ML-DFT (r2SCAN) predicts that Be16SiGe3S8 (P-3m1, trigonal) has a formation energy of -0.41 eV/atom. ML-r2SCAN+D3 predicts that amorphous Si–Sb–Te–Se (40 at.% Si, 11 at.% Sb, 13 at.% Te and 36 at.% Se) (remark: a learned potential made the glass) has a predicted gap without tail states of 1.58 eV. ML-DFT (r2SCAN) predicts that ZrTiTe2N4O4 (P6_3mc, hexagonal) has a bulk modulus of 84 GPa. ML-HSE06 with spin–orbit coupling gives a Ga0.8125Al0.1875N/In0.0625Al0.4375Ga0.5N heterostructure grown on AlN(0001) (remark: this method failed a lab check) an electron barrier from the first layer into the second of 0.05 eV. ML-DFT (r2SCAN) predicts that V4Ga3 (I4/mmm) has a shear modulus of 78 GPa. ML-r2SCAN+rVV10 with HSE06 band edges gives the Cd (0001)–tetragonal zirconia-type HfO2 (001) interface an electron barrier of 1.23 eV. an ML model of a dielectric-dependent hybrid with spin–orbit coupling gives a BiScO3/Pb0.5Ca0.5HfO3 heterostructure grown on SrHf0.25Ti0.75O3(001) (remark: this method failed a lab check) a hole barrier from the first layer into the second of -0.24 eV. ML-r2SCAN on a learned potential's paths predicts that Ca interstitial migration in Ca2Pd2Al (C2/c, monoclinic) (path: the easiest) has a migration barrier of 0.22 eV. an ML model of a learned potential predicts that amorphous Al0.38Ta0.34Si0.28Ox has a density of 4.25 g/cm³. ML-hybrid DFT (HSE06) gives Ag2PdF9 (C2) a predicted band gap of 1.36 eV. ML-r2SCAN+rVV10 with HSE06 band edges gives monolayer BiOCl on NiAl(110) (remark: this method failed a lab check) an electron barrier of -0.01 eV. ML-RPBE gives the (110) FeAs2 surface (I4/mcm, tetragonal) an adsorption energy of H by RPBE of -0.02 eV. an ML model of the study of adsorption in HSE06+D4 (starting from r2SCAN's structures) predicts that the (11-2) Hf3PbO8 surface (P-1, triclinic) has an adsorption energy of F by HSE06+D4 of 1.02 eV. ML-DFT (r2SCAN) predicts that amorphous Ga81Sr19 oxynitride with 33% N (remark: a learned potential made the glass) has a formation energy of -1.85 eV/atom. ML-DFT (r2SCAN) gives CuSi2Sb3 (Cc, monoclinic) a shear modulus of 35.9 GPa. ML-hybrid DFT (HSE06) gives amorphous Al0.73Si0.22La0.05Ox (remark: a learned potential made the glass) a predicted gap with tail states of 5.46 eV. ML-DFT (r2SCAN) predicts that CaGd2TiO6 (C2/c, monoclinic) (remark: without LO-TO splitting) has a highest zone-center phonon frequency of 722 cm-1. ML-DFT (r2SCAN) predicts that largely disordered Sn3W deposited on amorphous Al2O3, interfacial oxygen 2 nm⁻² (remark: a learned potential made the glass) has a unrelaxed work of separation of 1.24 J/m². ML-r2SCAN+rVV10 with HSE06 band edges gives monolayer Bi2Te3 on Mo(110) (remark: this method failed a lab check) an electron barrier of -0.68 eV. ML-hybrid DFT (HSE06) predicts that K4Cd3Te7 (Cm, monoclinic) has a predicted band gap of 1.29 eV. ML-HSE06 with spin–orbit coupling predicts that an AlP/MgSe heterostructure grown on InP(001) (remark: this method failed a lab check) has an electron barrier from the first layer into the second of 0.63 eV. ML-DFT (r2SCAN) gives the (10-3) Ca3LaCd3Cu4Au surface (P-1, triclinic) a surface energy of 0.84 J/m2. ML-r2SCAN with HSE06's shift gives amorphous Pb0.6Te0.36Ge0.04Ox (remark: a learned potential made the glass; this method failed a lab check) a predicted Tauc gap of 3.25 eV. ML-r2SCAN+rVV10 gives the (0001) InGeSe3 surface (P-31m, trigonal) (from the bulk band edges) an ionization energy of 6.03 eV.